Machine-learning estimates, not calculations

ML-HSE06 gives a nearest-neighbor pair of substitutional phosphorus on the gallium sublattice and an arsenic atom occupying a nitrogen site in wurtzite GaN a binding energy (positive if they attract) (between neutral defects) of 1.09 eV.
ML-estimated HSE06 gives F on the O sublattice and the Se_O substitutional defect side by side in HfO2 (space group Pca21) a binding energy for F_O(+1) + Se_O(+4) → F_O–Se_O(+5) of -0.44 eV.